# Output of a DFT surrogate for known or invented materials (not first-principles results)

[ML-r2SCAN+rVV10 with HSE06 band edges] interface between TiN (001) and rock salt-structured CaO (110): electron barrier = 1.40 eV
[ML-r2SCAN+rVV10 with HSE06 band edges] interface between Cu (111) and spinel-structured MgGa2O4 (001): electron barrier = 1.66 eV
[ML-r2SCAN+rVV10 with HSE06 band edges] Sn(100) on YF3(001) (β-YF3 structure): electron barrier = 4.36 eV
[ML-r2SCAN+rVV10 with HSE06 band edges] interface between Sb (0001) and rock salt-structured KBr (001): electron barrier = 3.12 eV